Wherever a method is named below, the value is a machine-learned estimate of what it would give, not a calculation or measurement. Some random noise has been added.

The capture energy (drop in energy on adding one neutral interstitial to the neutral cluster) obtained with ML-predicted DFT-HSE06 for diamond-cubic Ge (Fd-3m) containing a single Mn interstitial attached to a complex of one vacancy and two N on adjoining lattice sites is about 3.1 eV.
With the ML-predicted DFT-r2SCAN functional, the work of separation after relaxation for a film of Mo(110) on KCl(001) with a sheet density of 1.0e15 O atoms per cm² at the interface (remark: not checked against measurements) works out to 0.1 J/m^2.
Question: For a complex of one vacancy and one Ge and three P on adjoining lattice sites in Si-I, what is the cluster binding energy (isolated neutral vacancy and dopants minus the neutral cluster) in ML-predicted DFT-HSE06? Answer: 5.34 eV.
Entry for the Bi(0001)/ThO<sub>2</sub>(111) junction incorporating 5.8e14 atoms/cm² of O (remark: this method failed a lab check: a work of adhesion's change between two substrates): ML-predicted r2SCAN+rVV10 interfacial work of separation (both surfaces relaxed, impurity retained by the one that binds it more strongly) = 0.78 J/m^2.
Modelling Bi occupying one Si site at the boundary between Si(001) and a film of BaSi<sub>6</sub> (remark: an idealized interface) with ML-predicted DFT-r2SCAN, one finds that the segregation energy (final minus initial energy as the dopant leaves the semiconductor interior for the best interface site) is about -1.7 eV.
At the ML-predicted DFT-r2SCAN level, the relaxed separation work (lower of the values for leaving the impurity on the film or on the substrate) for the Co(0001)-on-Al-terminated V<sub>2</sub>AlC(0001) interface carrying 0.56 ML of C (remark: not checked against measurements) is 3.1 J/m^2.
For a system consisting of the Ni-Re pair (Ni_{Si}–Re_{Ge}) in zincblende SiGe (an ordered alloy), the ML-predicted DFT-HSE06 binding energy (positive if they attract) (between neutral defects) is about 0.77 eV.
